Estimates for ideal, clean interfaces

crystal; functional; remark; ideal work of separation (W_sep) [J/m²]
film of monoclinic BaBiO₃(101̄) on orthorhombic LaYO₃(100); surrogate r²SCAN+rVV10; -; 1.69
film of zircon-type NbBO₄(100) on rhombohedral LiRhO₂(0001); surrogate r²SCAN+rVV10; -; 1.16
film of layered antiperovskite Na₄OI₂(001) on rhombohedral BaSnF₆(101̄0); surrogate r²SCAN+rVV10; -; 0.22
film of orthorhombic Zn₂SnO₄(100) [spinel (110)] on orthorhombic LaYO₃(001); surrogate r²SCAN+rVV10; -; 2.12
film of B20 PdGa(111) on rhombohedral RbLuO₂(0001); surrogate r²SCAN+rVV10; this method failed a lab check: work of separation; 0.63
film of cubic CaTe(100) on tetragonal Ca₄As₂O(001); surrogate r²SCAN+rVV10; -; 1.06
film of tetragonal CoPt(001) on kesterite Cu₂ZnSnS₄(100); surrogate r²SCAN+rVV10; this method failed a lab check: work of separation; 2.74
film of cubic BaSe(100) on orthorhombic CaCl₂(100); surrogate r²SCAN+rVV10; -; 0.22